Machine-learning estimates, not calculations

Within ML-estimated HSE06, arsenic substituting for aluminum paired with niobium at an aluminum site in wurtzite AlN (remark: shallow levels aren't counted) is found to have a location of ε(0/-1) above the valence band edge of 4.7 eV. A F atom at an interstitial site beside a Pd_Si substitution in c-Si was studied in surrogate HSE06 (remark: shallow levels aren't counted), where its E(0/-1) − E_VBM equals 0.87 eV. Within surrogate HSE06, an interstitial O atom and Te occupying one C site side by side in 4H-SiC (remark: shallow levels aren't counted) is found to have a E(+2/0) − E_VBM of 1.4 eV. The nearest-neighbour configuration of a single W atom replacing In and a single F interstitial in crystalline InGaZnO4, with Ga and Zn ordered in rows was studied in ML-predicted HSE06 (remark: shallow levels aren't counted), where its +2/+1 level relative to the VBM equals 2.35 eV. Within ML-HSE06, a nearest-neighbor pair of a C interstitial and Ta in place of one Hf atom in monoclinic HfO2 (remark: shallow levels aren't counted) is found to have a ε(+3/+1) − E_V of 2.72 eV. Within ML-HSE06, the 1NN complex of the Cl_i defect with one Fe atom in place of a host Al atom in α-Al2O3 (remark: shallow levels aren't counted) is found to have a location of ε(+2/+1) above the valence band edge of 0.7 eV. Within surrogate HSE06, a complex of the N_i defect and one H atom in an interstitial position at nearest-neighbour separation in m-ZrO2 (remark: shallow levels aren't counted) is found to have a ε(0/-1) referenced to the valence band edge of 3.42 eV. F on the O sublattice with Se at a site normally held by O as its nearest neighbour in α-quartz SiO2 was studied in ML-predicted HSE06 (remark: shallow levels aren't counted), where its location of ε(+1/-1) above the valence band edge equals 5.01 eV. Ge substituting for Ga as a nearest neighbour of an interstitial Na atom in β-Ga2O3 was studied in ML-predicted HSE06 (remark: shallow levels aren't counted), where its +2/0 level relative to the VBM equals 4.03 eV. The P_O-C_i complex in hexagonal La2O3 was studied in ML-estimated HSE06 (remark: shallow levels aren't counted), where its ε(+3/+1) above the valence band maximum equals 3.04 eV. The first-neighbour pair formed by the Mg-on-Ge substitution and Cd occupying one Ge site in alpha-quartz GeO2 (P3121) was studied in ML-predicted HSE06 (remark: shallow levels aren't counted), where its transition level for -3/-4 relative to the VBM equals 4.59 eV. The Ta-on-Si substitution paired with Mg substituting for Si at nearest-neighbour distance in orthorhombic Si2N2O was studied in ML-predicted HSE06 (remark: shallow levels aren't counted), where its E(-1/-2) − E_VBM equals 5.75 eV. Within ML-HSE06, the 1NN complex of S occupying one O site with Lu occupying one In site in bixbyite In2O3 (remark: shallow levels aren't counted) is found to have a +2/0 ionization level above the VBM of 1.65 eV. Within estimated HSE06, a defect pair of Ti-site Sc and vanadium in an interstitial position in antiferrodistortive SrTiO₃ (remark: shallow levels aren't counted) is found to have a transition level above valence band (+2/+1) of 1.98 eV. Within ML-HSE06, a complex of C at an O site and a Zn atom occupying a Zr site in zircon-type ZrSiO4 (remark: shallow levels aren't counted) is found to have an energy of the 0/-2 transition above the valence band top of 3.88 eV. Substitutional Ag on the Zn site adjacent to Ge on the Zn sublattice in B4 ZnO was studied in surrogate HSE06 (remark: shallow levels aren't counted), where its transition level above valence band (+2/+1) equals 0.35 eV. Within ML-HSE06, a complex of an Al_Zr substitution and a Zr vacancy in HfZrO4 (Pc) (an ordered alloy) (remark: shallow levels aren't counted) is found to have a thermodynamic charge transition level (-1/-3) from the valence band of 1.84 eV. Within ML-predicted HSE06, beryllium on the carbon site paired with beryllium on the carbon site in diamond (remark: shallow levels aren't counted) is found to have a -2/-3 level, VBM-referenced of 4.95 eV. Zn on Ge's site next to interstitial vanadium (V, which isn't a vacancy) in diamond-cubic Ge (Fd-3m) was studied in ML-HSE06 (remark: shallow levels aren't counted), where its (1+/0) thermodynamic transition level above the valence band edge equals 0.08 eV. Within ML-HSE06, Be on Si's site next to Te on N's site in beta-Si3N4 (P63/m) (remark: shallow levels aren't counted) is found to have a +2/+1 thermodynamic level (from VBM) of 0.72 eV.